Learned estimates of DFT results for materials that may not exist (not simulated directly)

## GaSb/In0.5Al0.5As0.625Sb0.375 on Al0.875Ga0.125Sb(001)
ML-HSE06+SOC results
remark: this method failed a lab check
valence-band edge of the first layer above that of the second layer: 0.48 eV

## Si0.56La0.37Ta0.07O1.85 glass
ML-r2SCAN meta-GGA results
remark: a learned potential made the glass
predicted E_g including tail states: 4.42 eV

## RuK(110) slab (space group P213), from the bulk band edges
ML-HSE06 hybrid DFT results
valence band maximum below the vacuum level: 2.60 eV

## Ag8CdAl2(10-1) slab (space group C2/m)
ML-r2SCAN meta-GGA results
vacuum work function: 4.30 eV

## MgHgZn2Se4 (space group P31), Mg on Hg's site, in the growth that favours it most
ML-r²SCAN with HSE06 band edges results
remark: further charges may be stable
defect formation energy at mid-gap: -0.05 eV

## Y2Se2S(001) slab (space group Immm), from the bulk band edges
ML-r²SCAN+rVV10 results
valence band maximum below the vacuum level: 5.91 eV

## 1L ZrS2/TaN (110)
ML-r²SCAN+rVV10 results
unrelaxed work of separation W_sep: 2.23 J/m2

## InN–Ga0.625Al0.375N heterointerface (substrate: In0.25Al0.125Ga0.625N(0001))
ML-HSE06+SOC results
remark: this method failed a lab check
valence-band edge of the first layer above that of the second layer: 0.87 eV

## CrH32C16Se8N4O6(1-11) slab (space group P1), from the bulk band edges
ML-HSE06 hybrid DFT results
valence band maximum below the vacuum level: 5.22 eV

## VPO4·2H2O(120) slab (space group P21/c)
ML-r²SCAN+U results
surface energy γ: 0.66 J/m2

## Re3Fe on amorphous SiO2
ML-r2SCAN meta-GGA results
remark: a learned potential made the glass; this method failed a lab check
effective workfunction Φ_eff: 4.32 eV

## Al2SiO4F2 (space group Pnma), F vacancy
ML-HSE06 hybrid DFT results
remark: further charges may be stable
transition level ε(+/0) measured from the VBM: 6.08 eV

## HfN deposited on AlGaN2 (000-1)
ML-r²SCAN with HSE06 band edges results
remark: this method failed a lab check
barrier height Φ_Bn: 1.91 eV

## Na2BiScS4 (space group Immm)
ML-r2SCAN meta-GGA results
shear modulus: 33.9 GPa

## Na3Sr2Ca6Hg2Cl23 (space group P-421c)
ML-r2SCAN meta-GGA results
electronic dielectric constant: 2.88

## SrZnGe2O6 (space group C2/c)
ML-r2SCAN meta-GGA results
electron effective mass: 0.36 mₑ